ML-r²SCAN predicts that a CrIr electrode on HfO2 (remark: a learned potential made the glass; this method failed a lab check) has an effective work function of 4.35 eV.
ML-r²SCAN gives a dilute Cr solute in dysprosium (space group #194) a heat of solution from its element of 0.92 eV.
ML-HSE06 gives LiDy(CO3)2(110) (space group #15) (from the bulk band edges) (remark: 4f levels left out) an ionization potential of 8.71 eV.
ML-r2SCAN+rVV10 predicts that Sc8TiFe8Si7 (space group #194) has a shear modulus of 74 GPa.